{"compound": "Gd3Ru2Ca9", "space_group": "Fmm2", "method": "ML-DFT (r2SCAN)", "shear modulus [GPa]": 13.9}
{"compound": "Ru1 S1 Te1", "space_group": "Pbca", "method": "ML-DFT (r2SCAN)", "shear modulus [GPa]": 94}
{"compound": "Fe2PdO3", "space_group": "Cccm", "method": "ML-r2SCAN+U+rVV10", "shear modulus [GPa]": 33.1}
{"compound": "Li1 O4 P1 Zn1", "space_group": "P4_122", "method": "ML-r2SCAN+U", "shear modulus [GPa]": 61}
{"compound": "Al5 Bi1 C4 Hf2", "space_group": "R-3m", "method": "ML-DFT (r2SCAN)", "shear modulus [GPa]": 75}
{"compound": "Al3 Cu1 W2 Y3", "space_group": "P-62m", "method": "ML-DFT (r2SCAN)", "shear modulus [GPa]": 56}
{"compound": "Pd8SiAs2", "space_group": "C2/m", "method": "ML-DFT (r2SCAN)", "shear modulus [GPa]": 33.9}
{"compound": "Ce1 Mo4 P8", "space_group": "I4/mmm", "method": "ML-DFT (r2SCAN)", "shear modulus [GPa]": 97}
{"compound": "Mg2S", "space_group": "Fd-3m", "method": "ML-DFT (r2SCAN)", "shear modulus [GPa]": 16.4}
{"compound": "CaY2O4", "space_group": "Fd-3m", "method": "ML-DFT (r2SCAN)", "shear modulus [GPa]": 51}
{"compound": "Cu5 O12 W4", "space_group": "C2/m", "method": "ML-DFT (r2SCAN)", "shear modulus [GPa]": 37.3}
{"compound": "Ca3Mn2Sr2As4", "space_group": "P-3m1", "method": "ML-DFT (r2SCAN)", "shear modulus [GPa]": 29.6}